| Crystal | Symmetry | System | Functional | Remark | Result |
|---|---|---|---|---|---|
| WMoNi6 | Pmm2 | - | ML-DFT-r2SCAN | - | orientation-averaged linear expansion coefficient α(300 K) 8.6 ×10⁻⁶ K⁻¹ |
| KNb(CO4)2 | C2/m | at 300 K | ML-r2SCAN+U | - | lattice contribution to thermal conductivity in the isotopically pure limit 1.13 W/mK |
| melt-quenched amorphous Al0.69Zr0.26Sr0.05O1.605 | - | - | ML-DFT-r2SCAN | a learned potential made the glass | εs 12.4 |
| AlSb(110) covered by WSi2 | - | - | ML-DFT-r2SCAN | - | interfacial energy per unit area (γ_int) 1.88 J m⁻² |
| AlGaAs2 | P-4m2, no. 115 | (112) surface plane, from the bulk band edges | ML-DFT-HSE06 | - | ionization energy 5.57 eV |
| Pd35Hf7Te12 | C2/m, no. 12 | - | ML-DFT-r2SCAN | - | estimated energy band gap 0.00 eV |
| Fe2Ga6Y2Ca3Sr3 | P4/mmm, no. 123 | (001) surface plane | ML-DFT-r2SCAN | - | E_vac − EF 2.54 eV |
| Ir3Pt19Cu2Ge12 | P-42m | (113) surface | ML-DFT-r2SCAN | - | O adsorption energy (r2SCAN) 0.64 eV |
| Te11H11NO4 | P-1, no. 2 | - | ML-r2SCAN+rVV10 | - | effective mass (holes) 1.09 m_e |
| AlGaAs (81.25% Al)/InAlP (31.25% In) heterostructure on a (110) Ge substrate | - | - | ML-HSE06 + SOC | this method failed a lab check | VBO (Al0.8125Ga0.1875As relative to In0.3125Al0.6875P) 0.39 eV |
| melt-quenched amorphous Bi0.51B0.49O1.5 | - | - | ML-r2SCAN with HSE06's shift | a learned potential made the glass; this method failed a lab check | estimated optical band gap Eg from the Tauc plot 3.88 eV |
| P2O3 | P21/c | P and O on each other's sites, charge: 0 | ML-DFT-r2SCAN | - | formation energy of a close antisite pair 4.44 eV |
| TaCrMn2O6 | R3, no. 146 | T = 300 K | ML-r2SCAN+U | - | lattice contribution to thermal conductivity in the isotopically pure limit 6.4 W/mK |
| Hf4ScN5 | I4/m, no. 87 | (001) surface plane | ML-BEEF-vdW, on RPBE's structures | - | ΔE_ads of O* (DFT, BEEF-vdW) -1.33 eV |
| Dy3H6IBr2 | R-3m, no. 166 | - | ML-r2SCAN+rVV10 | - | effective mass (holes) 0.35 m_e |
| HgRb2Se4 | Pnma | - | ML-r2SCAN+rVV10 | - | effective mass of electrons 0.57 m_e |
| PbAlBrCl4 | P-3m1 | at 300 K | ML-r2SCAN+rVV10 | - | lattice contribution to thermal conductivity in the isotopically pure limit 0.50 W/mK |
| Mg3ZnTe4 | P-43m, no. 215 | (100) surface plane, from the bulk band edges | ML-DFT-r2SCAN | - | ionization energy 6.90 eV |
| ReGe | P213, no. 198 | (210) surface plane | ML-DFT-r2SCAN | - | surface energy γ 1.82 J m⁻² |
| VSc17B36 | R-3m, no. 166 | - | ML-DFT-r2SCAN | - | ΔHf -0.90 eV/atom |
| MgKP | P4/nmm, no. 129 | (001) surface plane | ML-r2SCAN+rVV10 | - | ionization energy 1.92 eV |
| Mo2OF8 | C2/m, no. 12 | - | ML-r2SCAN+U | - | effective mass (holes) 4.2 m_e |
| SnPb3 | P63/m, no. 176 | - | ML-DFT-r2SCAN | - | ΔHf 0.08 eV/atom |
| AgCr2K3O8 | Pmma, no. 51 | - | ML-DFT-HSE06 | - | estimated energy band gap 3.36 eV |